At the ML model of a learned potential level, a-Ge5Si12Sb7Te38Se38 (at.%) shows a volumetric mass density of 4.5 g/cm³.
According to an ML model of a learned potential, amorphous Sb82Al18 oxide has a volumetric mass density of 4.2 g/cm³.
According to an ML model of a learned potential, a-Ga2O3–MgO (66.7 mol% Ga2O3, 33.3 mol% MgO) has a volumetric mass density of 4.0 g/cm³.
At the ML model of a learned potential level, a-Ga26Ge19Si10Se45 (at.%) shows a volumetric mass density of 4.4 g/cm³.
According to an ML model of a learned potential, a-Ga23Se77 (at.%) has a volumetric mass density of 4.4 g/cm³.
At the ML model of a learned potential level, a-Ga6Sb29Se50S15 (at.%) shows a volumetric mass density of 4.9 g/cm³.
At the ML model of a learned potential level, amorphous Ge17S66Se17 shows a volumetric mass density of 2.6 g/cm³.
According to an ML model of a learned potential, a-Sb23Te26Se29S22 (at.%) has a volumetric mass density of 4.9 g/cm³.
At the ML model of a learned potential level, amorphous Si74Mg13Sc13 oxide shows a volumetric mass density of 2.4 g/cm³.
At the ML model of a learned potential level, a-Ge32Sb17Se51 (at.%) shows a volumetric mass density of 4.9 g/cm³.
At the ML model of a learned potential level, a-Ge20Si21Se59 (at.%) shows a volumetric mass density of 3.7 g/cm³.
According to an ML model of a learned potential, amorphous Al34Ta34Si32 oxide has a volumetric mass density of 4.2 g/cm³.
At the ML model of a learned potential level, a-SiO2–Al2O3–Sc2O3 (94.2 mol% SiO2, 4.8 mol% Al2O3, 1.1 mol% Sc2O3) shows a volumetric mass density of 2.2 g/cm³.
At the ML model of a learned potential level, amorphous Te20Si12S68 shows a volumetric mass density of 2.8 g/cm³.
According to an ML model of a learned potential, a-Al0.51Si0.4La0.09O1.41N0.19 has a volumetric mass density of 3.1 g/cm³.
At the ML model of a learned potential level, a-Ge4As67Se29 (at.%) shows a volumetric mass density of 4.4 g/cm³.